Surrogate-model predictions

Formula; Symmetry; Case; Theory; Remark; Transition level above valence band (+4/+3) [eV]
wurtzite AlN; P63mc; Si_Al substitution next to a W_Al substitution; ML-estimated HSE06; shallow levels aren't counted; 0.96